Approximate values from a learned model for known or invented materials (not simulated directly)

CaTiO3 (space group R-3), O migration by the vacancy mechanism, charge: -2, path: the easiest / ML-HSE06 on a learned potential's paths / migration barrier: 0.7 eV